Machine-learning estimates, not calculations

Compound, Functional, Remark, Work of separation W_sep [J/m²]
CuPd(110) on PdSi(111), ML-predicted r2SCAN+rVV10, "this method has passed no lab check, and failed one on pairs that react", 3.12
Nb(110) on ThO₂(110), ML-predicted r2SCAN+rVV10, this method failed a lab check: a work of adhesion's change between two substrates, 1.39
Nb₂GaC(0001)/CaMoO₄(001), ML-predicted r2SCAN+rVV10, this method failed a lab check: work of separation, 2.66
I41/amd MoB(001) on P21/c Co2Al9(001), ML-predicted r2SCAN+rVV10, -, 4
Ni₃Sn₄(100)/ZnO(11-20), ML-predicted r2SCAN+rVV10, this method failed a lab check: work of separation, 1.57
NbSi₂(0001)/Sr₄As₂O(101), ML-predicted r2SCAN+rVV10, this method failed a lab check: work of separation, 1.39
PtP₂(100)/CsCl(100), ML-predicted r2SCAN+rVV10, -, 0.61
Pm-3n Nb3Sn(111) on Fm-3m Rh(100), ML-predicted r2SCAN+rVV10, -, 5
NbIr₃(100)/Ti₅Al₂C₃(0001), ML-predicted r2SCAN+rVV10, -, 6.42
Hf(10-10)/Ni₃P(110), ML-predicted r2SCAN+rVV10, -, 4
P-6m2 WC(10-10) on R-3m Th3N4(01-15), ML-predicted r2SCAN+rVV10, this method failed a lab check: work of separation, 2.13
fcc Co(110)/Ta₃Al₂C(110), ML-predicted r2SCAN+rVV10, -, 4.22
IrO₂(110)/Y₆WO₁₂(01-12), ML-predicted r2SCAN+rVV10, this method failed a lab check: work of separation, 1.93
La₄Ti₃O₁₂(0001)/BiOBr(001), ML-predicted r2SCAN+rVV10, -, 0.36
PrH₂(111)/CaMg₂N₂(0001), ML-predicted r2SCAN+rVV10, this method failed a lab check: work of separation, 0.83
P63/mmc Pt2Si3(0001) on Im-3m Mo(111), ML-predicted r2SCAN+rVV10, -, 4.46